Values estimated by a neural network for known or invented materials (not calculations).

Y2Pd12Ga7 (space group P-3) | ML-DFT (r2SCAN) | modulus of rigidity (G) 36 GPa
KRbTl2F8 (space group P1) | ML-r²SCAN+rVV10 | bulk modulus K 46 GPa
a-ScPO4/4H-SiC insulator-semiconductor interface | ML-r²SCAN with hybrid band edges (remark: a learned potential made the glass; this method failed a lab check) | conduction band offset (CBO, ScPO4 minus 4H-SiC) 2.6 eV
CuAu(101) on La2SiO5(−101) (X1 oxyorthosilicate structure) | ML-r²SCAN+rVV10 with HSE06 band edges | n-type SBH 3.2 eV
Hg0.25Zn0.5625Cd0.1875S0.5625Se0.25Te0.1875/HgS interface, strained to GaSb (001) | ML-HSE06+SOC (remark: this method failed a lab check) | conduction band offset E_c(HgS) − E_c(Hg0.25Zn0.5625Cd0.1875S0.5625Se0.25Te0.1875) -0.8 eV
LiCo5S8 (space group F-43m) | ML-DFT (r2SCAN) | predicted VBM–CBM gap 0.1 eV
B18Ba2C15Sc22 (space group Pm, no. 6) | ML-DFT (r2SCAN) | bulk modulus K 133 GPa
Cd(0001) on BAs(110) (zinc blende structure) | ML-r²SCAN+rVV10 with HSE06 band edges | n-type SBH 1.5 eV
film of Fm-3m Pb (100) on Pnnm InS (010) | ML-r²SCAN+rVV10 with HSE06 band edges (remark: this method failed a lab check) | n-type SBH 0.8 eV
amorphous (Al2O3)0.396(SiO2)0.507(La2O3)0.097 | an ML model of a learned potential | volumetric mass density 3.2 g/cm^3
Mg3NSb (space group P63/mmc, no. 194), interstitial N | ML-hybrid DFT (HSE06) (remark: further charges may be stable) | acceptor level (0/-) above E_v 0.6 eV
amorphous SiO2/HfO2 with a mixed-oxide dipole layer (75% Tb, 25% U) | ML-DFT (r2SCAN) (remark: a learned potential made the glass; this method failed a lab check; the HfO2 is largely crystalline) | Vth change -0.28 V
Fm-3m NaBr (100)/R3m BaTiO3 (11-20) heterointerface | ML-r²SCAN+rVV10 with HSE06 band edges | valence band offset E_v(NaBr) − E_v(BaTiO3) 0.3 eV
a-ZrO2–crystalline Ti3HfN4 interface | ML-DFT (r2SCAN) (remark: a learned potential made the glass; this method failed a lab check) | effective work function 3.6 eV
ClSBr (space group Pca21), (010) surface | ML-r²SCAN+rVV10 | valence band maximum below the vacuum level 6.6 eV
ScNiSi in contact with 3C-SiC (100) | ML-DFT (r2SCAN) | interfacial energy per unit area (γ_int) 1.9 J/m2
(001)-oriented AlC6Mo3Ti4Zn surface (space group P2/m, no. 10) | ML-DFT (r2SCAN) | workfunction 4.2 eV
titanium (space group P6/mmm, no. 191), dilute-limit Zr incorporation | ML-DFT (r2SCAN) | heat of solution with respect to the pure elemental solute 0.3 eV
Ba(110) on La2SiO5(−101) (X1 oxyorthosilicate structure) | ML-r²SCAN+rVV10 (remark: this method failed a lab check) | interfacial cleavage energy 0.8 J/m2
a-SiO2–AlSb interface | ML-DFT (r2SCAN) (remark: a learned potential made the glass; this method failed a lab check) | effective work function 3.8 eV
ruthenium (space group P63/mmc, no. 194), dilute-limit Ga incorporation | ML-DFT (r2SCAN) | heat of solution with respect to the pure elemental solute -0.1 eV
BMg2VO6 (space group Pnma), (100) surface, from the bulk band edges | ML-hybrid DFT (HSE06) | valence band maximum below the vacuum level 8.9 eV
Ta2Co on AlGaSb2(001) | ML-DFT (r2SCAN) | interfacial energy per unit area (γ_int) 0.8 J/m2
CdMn2V (space group Fm-3m, no. 225), interchange of one Cd atom and one V atom, charge: 0 | ML-DFT (r2SCAN) | swap energy ΔE_swap for two nearby atoms 0.2 eV